At the ML-DFT-r2SCAN level, Ba3Cu4O8Y (P4/mmm, no. 123) shows an energy of the lowest non-ferromagnetic order relative to the ferromagnetic state of -68 meV per magnetic atom.